Properties predicted by machine learning for known or invented materials (not first-principles results):

Calculations on Si0.34375Ge0.65625/GaAs on In0.3125Ga0.6875P(110) with ML-HSE06 + spin-orbit coupling (remark: this method failed a lab check) yield an electron barrier from the first layer into the second of 0.14 eV.

Calculations on GaAs0.9375P0.0625/Al0.375Ga0.625As on AlAs(110) with ML-HSE06 + spin-orbit coupling (remark: this method failed a lab check) yield an electron barrier from the first layer into the second of 0.30 eV.

With ML-HSE06 + spin-orbit coupling, we obtain for an In$_{x}$Al$_{1-x}$P (x = 0.5)/MgS$_{1-x}$Se$_{x}$ (x = 0.75) heterostructure, (001) orientation, at the in-plane lattice constant of GaAs (remark: this method failed a lab check) an electron barrier from the first layer into the second of 0.20 eV.

Calculations on a GaAs/In$_{0.25}$Al$_{0.75}$As$_{0.75}$P$_{0.25}$ heterostructure, (001) orientation, at the in-plane lattice constant of AlAs$_{0.375}$P$_{0.625}$ with ML-HSE06 + spin-orbit coupling (remark: this method failed a lab check) yield an electron barrier from the first layer into the second of -0.19 eV.

With ML-HSE06 + spin-orbit coupling, we obtain for a GaN/In$_{x}$Ga$_{1-x}$Sb (x = 0.875) heterostructure, (0001) orientation, at the in-plane lattice constant of ZnO (remark: this method failed a lab check) an electron barrier from the first layer into the second of -0.51 eV.

With ML-HSE06 + spin-orbit coupling, we obtain for GaAs0.625Sb0.375/Zn0.3125Cd0.6875S on InP(001) (remark: this method failed a lab check) an electron barrier from the first layer into the second of -0.17 eV.

Calculations on an Al$_{x}$Ga$_{1-x}$As (x = 0.375)/In$_{0.5}$Al$_{0.5}$As$_{0.875}$Sb$_{0.125}$ heterostructure, (001) orientation, at the in-plane lattice constant of GaAs with ML-HSE06 + spin-orbit coupling (remark: this method failed a lab check) yield an electron barrier from the first layer into the second of -0.27 eV.

Calculations on an Al$_{0.4375}$Ga$_{0.5625}$As$_{0.75}$P$_{0.25}$/Ge heterostructure, (001) orientation, at the in-plane lattice constant of GaAs with ML-HSE06 + spin-orbit coupling (remark: this method failed a lab check) yield an electron barrier from the first layer into the second of -0.19 eV.